Surrogate-model predictions

estimated r²SCAN+rVV10 run on CsCuO(100)/hexagonal GaN(101̄0) finished: work of separation = 1 J/m²
estimated r²SCAN+rVV10 run on ZrGe₂(010)/TaO₂(110) finished: work of separation = 1.9 J/m²
estimated r²SCAN+rVV10 run on TiAl(101) on HfSi2(111) (C49 structure) (remark: this method has passed no lab check, and failed one on pairs that react) finished: work of separation = 3.2 J/m²
estimated r²SCAN+rVV10 run on P-3m1 Ta2C(0001) on F-43m CuBr(111)A (remark: this method failed a lab check: work of separation) finished: work of separation = 2 J/m²
estimated r²SCAN+rVV10 run on Ni₂B(110)/Fe(100) finished: work of separation = 3.9 J/m²
estimated r²SCAN+rVV10 run on Fd-3m LaNi2(111) on P-6m2 WN(0001) finished: work of separation = 4.2 J/m²
estimated r²SCAN+rVV10 run on fcc Co(110)/Mo₃Si(111) finished: work of separation = 4.9 J/m²
estimated r²SCAN+rVV10 run on TaP(001)/hexagonal MoS₂(0001) (remark: this method failed a lab check: work of separation) finished: work of separation = 2.2 J/m²
estimated r²SCAN+rVV10 run on NiSi(001)/Bi₄Se₃(0001) finished: work of separation = 0.9 J/m²
estimated r²SCAN+rVV10 run on HfSi₂(001)/PtSi(011) finished: work of separation = 2.2 J/m²
estimated r²SCAN+rVV10 run on Bi(0001) on ZnWO4(010) (wolframite structure) (remark: this method failed a lab check: a work of adhesion's change between two substrates) finished: work of separation = 0.3 J/m²
estimated r²SCAN+rVV10 run on TaSe₃(102̄)/fcc Co(110) finished: work of separation = 2.1 J/m²
estimated r²SCAN+rVV10 run on Ti₂O(0001)/In(101) finished: work of separation = 2.7 J/m²
estimated r²SCAN+rVV10 run on TiSe(101̄0)/BaNb₇O₉(001) finished: work of separation = 0.6 J/m²
estimated r²SCAN+rVV10 run on MoSi₂(110)/Pd(100) finished: work of separation = 4.4 J/m²
estimated r²SCAN+rVV10 run on SrSi₆N₈(100)/AlTaO₄(010) finished: work of separation = 2.9 J/m²
estimated r²SCAN+rVV10 run on Nb₅Si₃(100)/TiAl(001) finished: work of separation = 4.1 J/m²
estimated r²SCAN+rVV10 run on Cs₂HgO₂(110)/Y₂Si₂O₇(110) finished: work of separation = 1 J/m²
estimated r²SCAN+rVV10 run on P4/mmm CuAu(110) on Pm-3m FeRh(110) finished: work of separation = 3.3 J/m²
estimated r²SCAN+rVV10 run on Fm-3m Pd(111) on Pm-3m BaSnO3(110) (remark: this method failed a lab check: work of separation) finished: work of separation = 1.6 J/m²
estimated r²SCAN+rVV10 run on Ta(110)/NbB₂(112̄0) finished: work of separation = 5 J/m²
estimated r²SCAN+rVV10 run on Ibam V6Si5(010) on Pnma Ni2Si(001) finished: work of separation = 4.5 J/m²
estimated r²SCAN+rVV10 run on ZrTe(112̄0)/Ta(110) finished: work of separation = 2.7 J/m²
estimated r²SCAN+rVV10 run on Pt₂Si(112)/SrMg(100) finished: work of separation = 3.2 J/m²